Surrogate-model predictions

Q: What does ML-estimated r²SCAN+rVV10 give for the scandium antimonide (100)/hafnium ditelluride (0001) interface?
A: The separation work is 0.33 J m⁻².

Task: estimate the ML-estimated r²SCAN+rVV10 result for Cmcm ZrTe5(010) on P6/mmm AlB2(0001).
Answer: separation work 0.63 J m⁻²

Q: What does ML-estimated r²SCAN+rVV10 give for P4/nmm HfSiS(001) on Pnma ScAlO3(001) (remark: this method failed a lab check: work of separation)?
A: The separation work is 0.64 J m⁻².

Q: What does ML-estimated r²SCAN+rVV10 give for the palladium monosilicide (101)/LiPd (101̄1) interface?
A: The separation work is 2.47 J m⁻².

Q: What does ML-estimated r²SCAN+rVV10 give for the hafnium disilicide (010)/potassium iodide (110) interface (remark: this method failed a lab check: work of separation)?
A: The separation work is 0.29 J m⁻².

Q: What does ML-estimated r²SCAN+rVV10 give for Fm-3m NdSb(100) on C2/m TaTe2(20-1)?
A: The separation work is 0.67 J m⁻².

Q: What does ML-estimated r²SCAN+rVV10 give for P-6m2 WC(10-10) on Fm-3m Co(100)?
A: The separation work is 5.15 J m⁻².

Q: What does ML-estimated r²SCAN+rVV10 give for P63/mmc VP(10-10) on I4/mcm KN3(001) (remark: this method failed a lab check: work of separation)?
A: The separation work is 0.6 J m⁻².

Task: estimate the ML-estimated r²SCAN+rVV10 result for Fm-3m K2PtCl6(110) on Pnma Bi2S3(100).
Answer: separation work 0.16 J m⁻²

Task: estimate the ML-estimated r²SCAN+rVV10 result for the indium (101)/titanium aluminide (001) interface.
Answer: separation work 3.01 J m⁻²

Task: estimate the ML-estimated r²SCAN+rVV10 result for the molybdenum disilicide (110)/sodium fluoride (100) interface (remark: this method failed a lab check: work of separation).
Answer: separation work 0.56 J m⁻²

Task: estimate the ML-estimated r²SCAN+rVV10 result for the Hf₃Si₂ (100)/tetragonal yttrium disilicide (101) interface.
Answer: separation work 2.97 J m⁻²

Task: estimate the ML-estimated r²SCAN+rVV10 result for the boron (011̄2)/tellurium trioxide (011̄2) interface.
Answer: separation work 6.21 J m⁻²

Q: What does ML-estimated r²SCAN+rVV10 give for the Bi₄Se₃ (0001)/silver (110) interface?
A: The separation work is 0.92 J m⁻².

Task: estimate the ML-estimated r²SCAN+rVV10 result for the zinc-blende boron nitride (110)/platinum tetrafluoride (110) interface.
Answer: separation work 0.88 J m⁻²

Task: estimate the ML-estimated r²SCAN+rVV10 result for Fm-3m ScSe(100) on P-3m1 La2O2S(01-11) (remark: this method failed a lab check: work of separation).
Answer: separation work 1.21 J m⁻²

Task: estimate the ML-estimated r²SCAN+rVV10 result for the interface between strontium (111) and hafnium disilicide (111) (remark: this method has passed no lab check, and failed one on pairs that react).
Answer: ideal work of separation (W_sep) 1.93 J m⁻²

Q: What does ML-estimated r²SCAN+rVV10 give for the interface between nickel (001) and TaN-ended ditantalum nitride (112̄1) (remark: this method has passed no lab check, and failed one on pairs that react)?
A: The ideal work of separation (W_sep) is 4.82 J m⁻².

Task: estimate the ML-estimated r²SCAN+rVV10 result for the Zr₂Se (100)/molybdenum trioxide (100) interface (remark: this method failed a lab check: work of separation).
Answer: separation work 1.69 J m⁻²

Task: estimate the ML-estimated r²SCAN+rVV10 result for the HfIr₃ (100)/aluminum (110) interface.
Answer: separation work 6.07 J m⁻²

Task: estimate the ML-estimated r²SCAN+rVV10 result for the ThGe (100)/CaGeN₂ (001) interface (remark: this method failed a lab check: work of separation).
Answer: separation work 1.93 J m⁻²

Q: What does ML-estimated r²SCAN+rVV10 give for the aluminum diboride (101̄2)/beryllium selenide (110) interface (remark: this method failed a lab check: work of separation)?
A: The separation work is 0.48 J m⁻².

Task: estimate the ML-estimated r²SCAN+rVV10 result for the hafnium nitride (100)/yttrium oxyfluoride (0001) interface (remark: this method failed a lab check: work of separation).
Answer: separation work 1.15 J m⁻²

Task: estimate the ML-estimated r²SCAN+rVV10 result for the molybdenum (110)/Co₂MnAl (100) interface.
Answer: separation work 4.91 J m⁻²

Task: estimate the ML-estimated r²SCAN+rVV10 result for P-3m1 Co2AlSi2(01-11) on I-4 Cu2ZnSnSe4(100) (remark: this method failed a lab check: work of separation).
Answer: separation work 1.32 J m⁻²

Q: What does ML-estimated r²SCAN+rVV10 give for Y(0001) on Ti-ended Ti2GaC(0001) (211 MAX structure) (remark: this method has passed no lab check, and failed one on pairs that react)?
A: The ideal work of separation (W_sep) is 3.02 J m⁻².

Task: estimate the ML-estimated r²SCAN+rVV10 result for the aluminum (111)/indium arsenide (110) interface (remark: this method failed a lab check: work of separation).
Answer: separation work 0.87 J m⁻²

Q: What does ML-estimated r²SCAN+rVV10 give for the ThIr₅ (0001)/LiPd (0001) interface?
A: The separation work is 3.6 J m⁻².

Task: estimate the ML-estimated r²SCAN+rVV10 result for the LaMg₂ (111)/titanium diselenide (0001) interface.
Answer: separation work 1.99 J m⁻²

Q: What does ML-estimated r²SCAN+rVV10 give for the MnGa (001)/LiTl (110) interface?
A: The separation work is 2.14 J m⁻².

Q: What does ML-estimated r²SCAN+rVV10 give for the Ag₃Sn (100)/hafnium trisulfide (001) interface (remark: this method failed a lab check: work of separation)?
A: The separation work is 0.47 J m⁻².

Q: What does ML-estimated r²SCAN+rVV10 give for Pm-3m HoMg(100) on Pm-3m SrTiO3(100) (remark: this method failed a lab check: work of separation)?
A: The separation work is 3.62 J m⁻².